Neural-network predictions for materials that may not exist (not calculations).

When Ir at infinite dilution in titanium (P63/mmc, No. 194) is calculated with ML-r²SCAN, the ΔH_sol (elemental solute reference) is -1.4 eV.
We ran ML-r²SCAN on Ag and Be on each other's sites in ZrBeAg (P-62c) (charge: 0) and found that its close anti-site pair energy is 0.6 eV.
When FeCrErSi2 (P4/nmm, No. 129) is calculated with ML-r²SCAN, the shear elastic modulus is 78 GPa.
When β-AlGa0.5In0.5O3/β-Al1.25In0.25Ga0.5O3, coherently strained to (010)-oriented β-AlGaO3 is calculated with an ML model of a dielectric-dependent hybrid with spin–orbit coupling (remark: this method failed a lab check), the conduction-band offset (β-Al1.25In0.25Ga0.5O3 minus β-AlIn0.5Ga0.5O3) is 0.8 eV.
When FeSrSi2O6 (P4/m, No. 83) is calculated with ML-r²SCAN, the formation energy from the elements is -2.8 eV/atom.
When the AlB2-type ThNi2 (0001)/rhombohedral boron subphosphide (10-11) contact is calculated with ML-r²SCAN+rVV10 with HSE06 band edges (remark: this method failed a lab check), the electron Schottky barrier is 1.4 eV.
When the nitrogen self-interstitial (N_i) in lanthanum tungsten nitride (C2/c, No. 15) is calculated with ML-DD-RSH-CAM (remark: further charges may be stable), the charge-state transition level (1+/0) referenced to the VBM is 1.9 eV.
We ran ML-HSE06 on Ni5CuSe8 (F-43m, No. 216) and found that its estimated band-gap energy is 0.0 eV.